# Output of a DFT surrogate

ML-r²SCAN+rVV10 with HSE06 band edges predicts that tetragonal ScVO4(110) covered by hexagonal WN(10-12) (remark: this method failed a lab check) has an electron barrier of 0.41 eV.

ML-r²SCAN+rVV10 with HSE06 band edges predicts that Cmcm CrB(010) on Pmc21 AlInN2(100) [wurtzite (11-20)] (remark: this method failed a lab check) has an electron barrier of 0.36 eV.